ML estimates for real and hypothetical materials (not first-principles results).

Compound & Space group & Case & Theory & Remark & Result \\
\hline
tetragonal Zn$_{2}$TeSe & P-4m2 & - & ML-r2SCAN+rVV10 & - & m$_{h}$* 0.50 m0 \\
orthorhombic HgZn$_{2}$Se$_{3}$ & Fdd2 & - & ML-DFT (r2SCAN) & - & low-frequency dielectric constant 13.2 \\
Ca$_{3}$V$_{2}$O$_{8}$(100)/cubic GaN(110) interface & - & - & ML-r2SCAN+rVV10 with HSE06 band edges & - & barrier height for holes going from the film to the substrate -1.86 eV \\
NiF$_{2}$(100)/AlP(110) interface & - & - & ML-r2SCAN+rVV10 with HSE06 band edges & - & barrier height for holes going from the film to the substrate -2.88 eV \\
Si3Ag6Sn3Ir5 & I4/mmm & - & ML-r2SCAN, quasi-harmonic to first order & - & r²SCAN orientation-averaged coefficient of linear thermal expansion at 300 K 12.4 ppm/°C \\
rhombohedral BiScTe$_{3}$ & R3m & tin incorporated on the bismuth sublattice & ML-DD-RSH-CAM & further charges may be stable & acceptor level (0/-1) above E$_{v}$ 0.00 eV \\
YZn2MoO6 & I41/acd & - & ML-DFT (r2SCAN) & - & formation energy from the elements -2.30 eV atom⁻¹ \\
tetragonal ScRh$_{8}$ & I4/mmm & - & ML-DFT (r2SCAN) & - & plasma frequency ω$_{p}$ 5.01 eV \\
orthorhombic Na$_{3}$MgBe$_{2}$F$_{9}$ & P222$_{1}$ & evaluated at temperature T = 300 K & ML-r2SCAN+U & - & lattice contribution to thermal conductivity in the isotopically pure limit 1.31 W/mK \\
amorphous Lu$_{0.6}$Sc$_{0.4}$O$_{1.29}$N$_{0.14}$/4H-SiC stack & - & - & ML-r2SCAN with hybrid band edges & a learned potential made the glass; this method failed a lab check & barrier height for electrons going from the semiconductor to the insulator 0.25 eV \\
LaRu3C & Pm-3m & (110) surface & ML-r2SCAN+rVV10 & - & WF 3.64 eV \\
triclinic RhSi$_{3}$P$_{2}$ & P1 & - & ML-r2SCAN0 & - & high-frequency dielectric constant 14.3 \\
tetragonal BaAg$_{2}$F$_{5}$ & I4/mmm & - & ML-hybrid DFT (HSE06) & - & estimated energy gap 0.00 eV \\
triclinic C$_{16}$H$_{12}$O & P-1 & - & ML-r2SCAN+rVV10 & - & estimated energy gap 2.53 eV \\
MnGa4PtO8 & Pmmn & - & ML-DFT (r2SCAN) & - & bulk modulus B$_{0}$ 188 GPa \\
FeB-structured HfSi(111)/TiN(001) interface & - & - & ML-r2SCAN+rVV10 & this method failed a lab check & interface separation energy 1.84 J/m² \\
monoclinic Ca$_{3}$MgPa$_{2}$CrN$_{8}$ & C2/c & magnesium-site vacancy, at the allowed chemical potentials that minimize its formation energy & ML-r2SCAN with HSE06 band edges & further charges may be stable & formation energy ΔE$_{f}$ with the Fermi level at the center of the bandgap 3.37 eV \\
MgSc$_{2}$S$_{4}$(110) on top of SrUO$_{4}$(01-12) & - & - & ML-r2SCAN+rVV10 & this method failed a lab check & work of separation per unit area 0.94 J/m² \\
cubic Cs$_{2}$BaSiO$_{4}$ & P2$_{1}$3 & (210) surface plane & an ML model of the study of adsorption in HSE06+D4 (starting from r2SCAN's structures) & - & ΔE$_{ads}$(OH) at the HSE06-D4 level 0.45 eV \\
Zn2SrPbS4 & P2/m & - & ML-r2SCAN+rVV10 & - & estimated energy gap 1.75 eV \\
Sr2Pt3O8 & R-3m & - & ML-DFT (r2SCAN) & - & shear modulus 42.0 GPa \\
triclinic Hf$_{12}$N$_{13}$ & P-1 & neutral hafnium-site vacancy, hafnium chemical potential at its upper limit & ML-DFT (r2SCAN) & - & E$_{f}$ 2.19 eV \\
Ge$_{25}$Te$_{69}$Se$_{6}$ glass & - & - & ML-r2SCAN+rVV10 & a learned potential made the glass & E 19.5 GPa \\
amorphous Al64Cu36 oxynitride with 30% N & - & - & ML-DFT (r2SCAN) & a learned potential made the glass & static dielectric constant 10.6 \\
CdSe & F-43m & Nd on Cd's site & ML-r2SCAN+rVV10 with HSE06 band edges & further charges may be stable; 4f levels left out & donor level (+1/0) above E$_{v}$ 1.50 eV \\
orthorhombic Ta$_{2}$Nb$_{3}$O$_{12}$ & Pbcn & Nb and Ta on each other's sites, charge: 0 & ML-DFT (r2SCAN) & - & formation energy of a close antisite pair -0.18 eV \\
Ta$_{3}$N/amorphous HfSiO$_{4}$ stack & - & - & ML-DFT (r2SCAN) & a learned potential made the glass & unrelaxed work of adhesion 1.94 J/m² \\
tetragonal V$_{2}$O$_{5}$ & P4/n & - & ML-DFT (r2SCAN) & - & low-frequency dielectric constant 31.0 \\
cubic Na$_{8}$GeP$_{4}$ & Fd-3m & (311) surface plane & ML-DFT (r2SCAN) & - & valence band maximum below the vacuum level 2.63 eV \\
PtGe(001) on a RbF(100) substrate & - & - & ML-r2SCAN+rVV10 with HSE06 band edges & this method failed a lab check & Schottky barrier to the conduction band 2.89 eV \\
rhombohedral Ge$_{5}$Te$_{6}$ & R-3m & - & ML-DFT (r2SCAN) & - & plasma frequency ω$_{p}$ 3.25 eV \\
ScTaRu2 & Fm-3m & (331) surface & ML-DFT (r2SCAN) & - & WF 3.91 eV \\